* Ba8 Ge3 O12 S4 Sn1 (space group P-1), germanium self-interstitial, at the chemical potential limit most favorable to the defect: ML-r2SCAN with HSE06 band edges (remark: further charges may be stable) E_form (EF at midgap) 3.25 eV
* Ag1 Cd1 Ga1 Te3 (space group Cm), silver vacancy defect, at the chemical potential limit most favorable to the defect: ML-r2SCAN+rVV10 with HSE06 band edges (remark: further charges may be stable) E_form (EF at midgap) 0.04 eV